Surrogate-model predictions

1. 4H-SiC (P63mc), K on C's site next to Pt on C's site: estimated hybrid DFT (HSE06) association energy (energy released on pairing) for neutral pair from neutral constituents 2.05 eV
2. C-type Sc2O3, substitutional I impurity at the O site paired with a substitutional Sb impurity at the Sc site: surrogate hybrid DFT (HSE06) association energy (energy released on pairing) for (I_O–Sb_Sc)¹⁺ formed from I_O¹⁺ + Sb_Sc⁰ 0.58 eV